Estimates, from a fitted model

Columns: ML-estimated volume per atom [Å³]; ML-estimated formation enthalpy [eV/at.]; ML-estimated Debye temperature [K]; ML-estimated Young's modulus [GPa]
NiGePt3 is 14.2 -0.31 250 183
Al₀.₀₄Si₀.₉₆Ni is 12.0 -0.45 500 203
Ba8 La1 O18 Sb1 Ti3 is 16.2 -3.18 360 116
Fe2 O5 V1 is 11.2 -1.98 520 168
Rb2CuI4(H2O)2 is 25 -1.04 140 16.4
Ca1 H4 O6 Se1 is 10.9 -1.48 360 44.3
Ca1 Ge2 In2 is 25 -0.34 250 71
LiSiNi2 is 10.6 -0.50 460 166
F8 Na2 Zn3 is 12.1 -2.76 370 67
C6 Cd1 Co1 K2 N6 is 18.2 -0.09 260 33.2
Mg2 Ni2 P3 Zr1 is 15.0 -0.90 470 170
Ni1 O1 S1 Sr1 (Cmcm) is 17.5 -1.79 300 85
Ca5 Cu1 H5 I1 N3 O1 is 14.5 -1.18 370 78
Ba2 Mg1 O6 Ru1 is 13.3 -2.41 420 169
Be2Co3(SO)2 is 12.0 -1.19 410 135
TeH7CCo4Cl5 is 15.0 -0.52 230 28.1